Machine-learning estimates, not calculations

monoclinic BiScO₃ (010) covered by cubic BaMoO₃ (110) | ML-predicted r2SCAN+rVV10 (remark: this method failed a lab check: work of separation) | separation work: 2.3 J/m2
film of Bi (0001) on Sc₂Si₂O₇ (110) | ML-predicted r2SCAN+rVV10 (remark: this method failed a lab check: a work of adhesion's change between two substrates) | ideal work of separation (W_sep): 0.3 J/m2
orthorhombic CaB₂O₄ (001) covered by tetragonal V₃B₂ (110) | ML-predicted r2SCAN+rVV10 (remark: this method failed a lab check: work of separation) | separation work: 1.4 J/m2
Fd-3m LaRu2(111) on I4/mmm Pt2Si(101) | ML-predicted r2SCAN+rVV10 | separation work: 2.8 J/m2